Estimated by a model fitted to DFT

We ran estimated HSE on tungsten replacing hafnium neighboring hydrogen at an interstitial site (W(Hf)–H(i)) in o-HfO2 (space group Pca21) and found that its binding energy (positive if they attract) (W_Hf(-2) + H_i(-1) → W_Hf–H_i(-3)) is 0.3 eV.